Output of a DFT surrogate:

ML-r2SCAN+U+rVV10 run on SnBi₂F₈ [Pnma, #62] finished: CBM effective mass = 1.33 m₀
ML-r2SCAN+U run on TiWO₅ [Cmcm, #63] finished: CBM effective mass = 0.84 m₀
ML-r2SCAN+rVV10 run on BaSc4S7 [Cm] finished: CBM effective mass = 0.76 m₀
ML-r2SCAN run on Rb2PuC2O7 [P-1] finished: CBM effective mass = 25.9 m₀
ML-r2SCAN+U run on Y₃CrO₈ [Cm, #8] finished: CBM effective mass = 13.3 m₀
ML-r2SCAN run on LiRhS₂ [P3m1, #156] finished: CBM effective mass = 0.58 m₀
ML-r2SCAN+rVV10 run on BeZn₂Te₃ [C2/c, #15] finished: CBM effective mass = 0.42 m₀
ML-r2SCAN run on Sn(TeO₃)₂ [Pa3̄, #205] finished: CBM effective mass = 0.81 m₀
ML-r2SCAN, without spin-orbit coupling, over all directions run on PbMg₃₉O₄₀ [P1̄, #2] finished: CBM effective mass = 0.71 m₀
ML-r2SCAN run on Ca4Sn3ZrN8 [R-3m] finished: CBM effective mass = 0.37 m₀
ML-r2SCAN run on Rb4Mg5Tl6Te10O30 [R-3m] finished: CBM effective mass = 1.49 m₀
ML-r2SCAN+U run on Ba2CoTeO6 [C2/m] finished: CBM effective mass = 0.49 m₀